Provenance: each value below was estimated by a machine-learned model emulating the named method, and none was calculated or measured. Some random noise has been added.

As for the nearest-neighbour pair of a vacancy on the W sublattice and Na on the W sublattice in monolayer WSe2, the neutral complex binding energy with ML-HSE06 comes out at about 0.74 eV.
Entry for the nearest-neighbour configuration of an interstitial B atom and a vacancy on the Se sublattice in bulk 2H-WSe2: ML-HSE06 pair binding energy (neutral charge states, negative if unbound) = about 3.46 eV.
With ML-HSE06, the pair dissociation energy (energy needed to split the neutral pair into isolated neutral defects) for the nearest-neighbour configuration of a single Au atom replacing Al and a single Sb atom replacing N in AlN (P63mc) is 2.78 eV.
With ML-HSE06, the binding energy for a pair of adjacent defects in SnO comprising Fe occupying one Sn site and Sr occupying one Sn site (remark: all defects neutral) is 0.47 eV.
Our ML-HSE06 estimate of the pairwise binding energy for substitutional Pd on the Ce site in the first coordination shell of a single Bi atom replacing O in fluorite CeO2 (remark: all defects neutral) is 5.2 eV.
If ML-HSE06 is used for a single S atom replacing N and the S_N substitutional defect side by side in wurtzite GaN, the resulting binding energy (cost of moving the two defects far apart, all species neutral) is 0.4 eV.
ML-HSE06 predicts the neutral-pair binding energy (positive when the pair is more stable than its separate neutral parts) for one C atom in place of a host O atom adjacent to the Cu_i defect in monoclinic ZrO2 to be about 3.7 eV.
Entry for a defect pair in ZnTe (F-43m) with the Na interstitial next to Cu occupying one Zn site: ML-HSE06 binding energy (cost of moving the two defects far apart, all species neutral) = about 2.14 eV.
Our ML-HSE06 estimate of the neutral-pair binding energy for an interstitial vanadium atom directly beside Co occupying one Zn site in ZnTe is 2.2 eV.
